Estimated by a model fitted to DFT

formula  functional  remark  work of separation [J/m²]
face-centered cubic Rh(111) grown on orthorhombic V₂MoO₈(010)  ML-estimated r2SCAN+rVV10  this method failed a lab check: work of separation  1.79
In(101) on Si-ended La2SiO5(010) (X1 oxyorthosilicate structure)  ML-estimated r2SCAN+rVV10  this method failed a lab check: a work of adhesion's change between two substrates  0.48
hexagonal AuSn(0001) grown on hexagonal Re(0001)  ML-estimated r2SCAN+rVV10  -  2.97
rhombohedral Ti₅Al₂C₃(0001) grown on cubic ScPt(110)  ML-estimated r2SCAN+rVV10  -  3.42
Cr(110) on Mo-ended SrMoO3(001) (cubic perovskite structure)  ML-estimated r2SCAN+rVV10  this method has passed no lab check, and failed one on pairs that react  2.94
Pm-3m NdZn(110) on R-3m MgCN2(11-20)  ML-estimated r2SCAN+rVV10  this method failed a lab check: work of separation  1.11
α-Al(100) grown on orthorhombic Ru₄Si₃(001)  ML-estimated r2SCAN+rVV10  -  3.27
Pm-3m HfRu(110) on F-43m SiGe(110)  ML-estimated r2SCAN+rVV10  this method failed a lab check: work of separation  3.6
hexagonal close-packed Lu(101̄1) grown on orthorhombic PtSi(100)  ML-estimated r2SCAN+rVV10  -  4.11
PdCoO₂(011̄2) (delafossite structure) with a Pb(001) overlayer  ML-estimated r2SCAN+rVV10  this method has passed no lab check, and failed one on pairs that react  1.23
cubic PtSn₂(110) grown on cubic KZnF₃(110)  ML-estimated r2SCAN+rVV10  this method failed a lab check: work of separation  0.41
cubic Mo₃Ga(111) grown on orthorhombic TaVO₅(010)  ML-estimated r2SCAN+rVV10  this method failed a lab check: work of separation  2.07